Task: estimate the ML-r²SCAN on a learned potential's paths result for Ge migration by the vacancy mechanism in Hf2GeSi (space group P21/m) (path: the easiest).
Answer: E_m 0.91 eV

Task: estimate the ML-r²SCAN result for neutral V_{O} in La4Ti3O10 (space group #139) (at the O-rich extreme).
Answer: formation enthalpy 6.30 eV

Task: estimate the ML-HSE06 with spin–orbit coupling result for a CdSe/In0.1875Al0.3125Ga0.5Sb heterostructure, pseudomorphic on Zn0.625Cd0.375Te(001) (remark: this method failed a lab check).
Answer: hole barrier from CdSe into In0.1875Al0.3125Ga0.5Sb -1.26 eV

Q: What does ML-r²SCAN give for SrMg3GeN4(100) (space group #84)?
A: The surface energy per unit area is 1.39 J/m2.

Task: estimate the ML-r²SCAN+rVV10 with HSE06 band edges result for monolayer phosphorene on Ti2CCl2 (remark: this method failed a lab check).
Answer: n-type SBH 0.81 eV

Task: estimate the ML-r²SCAN result for AlHf2TaO8 (space group #3) (remark: without LO-TO splitting).
Answer: highest optical phonon frequency at Γ 840 1/cm

Task: estimate the ML-r²SCAN result for Gd8Y7SbO24(02-3) (space group #2).
Answer: ionization energy 4.68 eV

Task: estimate the ML-r²SCAN result for Sr3AsP(001) (space group #14) (from the bulk band edges).
Answer: ionization energy 2.86 eV

Q: What does ML-r²SCAN give for LuSnSi (space group P-62m)?
A: The intrinsic resistivity at 300 K is 31.5 micro-ohm cm.

Q: What does ML-HSE give for Zn2TeSe (space group #115)?
A: The high-frequency dielectric constant ε_∞ is 6.77.

Task: estimate the ML-r²SCAN+rVV10 with HSE06 band edges result for the Co(0001)/1L TiS3 junction (remark: this method failed a lab check).
Answer: n-type SBH 0.12 eV

Q: What does ML-r²SCAN give for melt-quenched amorphous Si0.78Mg0.08Y0.08Al0.06OxNy (N/(N+O) = 0.56) (remark: a learned potential made the glass)?
A: The static dielectric constant is 8.6.